ML-HSE06 + SOC gives MgS/In0.9375Ga0.0625As0.8125P0.1875 on InP(001) (remark: this method failed a lab check) a hole barrier from the first layer into the second of -2.19 eV.
ML-HSE06 + SOC gives an InGaAs (75% In)/In0.25Al0.6875Ga0.0625As heterostructure, (001) orientation, at the in-plane lattice constant of Al0.625Ga0.375As (remark: this method failed a lab check) a hole barrier from the first layer into the second of 0.53 eV.
ML-HSE06 + SOC predicts that an In0.125Al0.25Ga0.625Sb/AlAsSb (68.75% Sb) heterostructure, (110) orientation, at the in-plane lattice constant of InAs (remark: this method failed a lab check) has a hole barrier from the first layer into the second of 0.55 eV.
ML-HSE06 + SOC gives an InAsP (56.25% P)/CdS heterostructure, (110) orientation, at the in-plane lattice constant of InAs (remark: this method failed a lab check) a hole barrier from the first layer into the second of 1.04 eV.